Within ML-r2SCAN+rVV10, Zn (0001) in contact with LaAlO₃ (101̄0) is found to have a spacing of 2.24 Å.

Within ML-r²SCAN, Co₂VBe₂Eu [Immm] is found to have a size of the spin polarisation at Fermi level of 25.5 %.

Within ML-r2SCAN+rVV10 with HSE06 band edges, cubic AgBr (100) with a cubic Ba₂MgWO₆ (100) overlayer is found to have a conduction offset (film less substrate) of 0.40 eV.

Within ML-r2SCAN with HSE06 band edges, N on O's site in BiScO3 [C2/c] (in the growth that favours it most) (remark: further charges may be stable) is found to have a formation energy with Fermi level at valence band top (charge +2) of 1.25 eV.

Within ML-r²SCAN, Ca6Mg4Ag15Sn10 [P2/m] is found to have a states at Fermi level with spin-orbit coupling of 0.285 per eV per atom.

Within ML-r²SCAN, Mg27Ni8Bi9Pd [R3m] is found to have an interband ε2 (3 eV) of 17.5.

Ta₂Zn [P1̄] was studied in ML-r²SCAN, where its resistivity times mean free path along best axis equals 9.5 ×10⁻¹⁶ Ω m².

Within ML-r2SCAN+rVV10, cubic TaIr₃ (110) deposited on trigonal CaMg₂Sb₂ (101̄1) is found to have an interface dipole of 1.35 eV.

Within ML-r²SCAN, NaK(CH₄)₂ [R3̄m] is found to have a distance to the next conduction band of 1.58 eV.

Ca3ZnSi5O14 [P321] was studied in ML-r²SCAN, where its distance to the next valence band equals 0.010 eV.

MoMn₂O₆ [P3̄1m] was studied in ML-r2SCAN+U, where its width of hyperbolic range equals 0.000 eV.

Within ML-r²SCAN, PtNa₂F₆ [P6̄2m] is found to have a largest longitudinal e of 0.13 C/m².